# Machine-learning estimates for possibly hypothetical materials

Formula	Space group	System	Method	Remark	Result
CaZn4TeSe4	C2/c	temperature: 300	ML-r2SCAN+rVV10	-	average lattice thermal conductivity κ_L at 300 K without isotope scattering (Boltzmann transport equation, r2SCAN) 4 W m⁻¹ K⁻¹
monoclinic ZnCoP2O7	P21/c, monoclinic	v_O^{0} center, μ_O at the O-rich limit	ML-r2SCAN+U	-	E_form 4.7 eV
ScNi2 in contact with β-Ga2O3(001)	-	-	ML-r2SCAN with HSE06 band edges	this method failed a lab check	Schottky barrier to the conduction band 0.0 eV
rhombohedral Li3TlF6	R-3, rhombohedral	-	ML-r²SCAN	-	m_h* 8 m₀